Estimates, from a fitted model

For each compound: ML-estimated electrical resistivity [μΩ cm]; ML-estimated melting point T_m [K]; ML-estimated formation enthalpy [eV per atom]
ScGe4Ru6: 128 1871 -0.45
Nb2LiS: 65 1668 -0.77
MnZn3O: 61 1230 -0.76
NbGeTe: 114 1564 -0.47
Mg6BAl5: 16.5 907 -0.08
Nb3Al2C: 93 2184 -0.56
Nb3O2: 38.5 2154 -1.75
PdLu3: 129 1409 -0.54
Er2PtBi: 98 1894 -1.08
CeMgNaSi4: 113 1256 -0.37
Mo3Cd7: 51 1184 0.17
SrHgSn0.98Ru0.02: 111 1088 -0.53
PBi (space group R3m): 124 791 -0.03
Pr9H7GaO3: 122 1402 -1.40
DySb12Rh4: 228 1318 -0.45
Ir0.9506Sn0.0194Te2: 164 1539 -0.31
CeGeAg2: 80 1340 -0.45
Ti9As: 118 1775 -0.31
Cu2NaAs2 (space group I4/mmm): 28.8 1030 -0.26
AlCoLu: 69 1441 -0.47
TbSb2: 86 1548 -0.88
PtGa2Ca: 30.7 1269 -0.78
Sr2.97Ba0.03Rh4Sn13: 134 1147 -0.54
Ti2EuS2 (space group I4/mmm): 183 1985 -1.60
Os3YbSi2: 144 2295 -0.49
Si7Ru3 (space group Im-3m): 52 1745 -0.42
RuNi3Hf3: 94 1662 -0.56
RhCu3InMg: 18.3 1124 -0.25
Sb3Ir2Pt4: 73 1525 -0.34
GaNa6Sb: 51 791 -0.27
Y0.19Pd0.81: 18.0 1878 -0.58
Ta0.6Fe1.4P: 189 1704 -0.61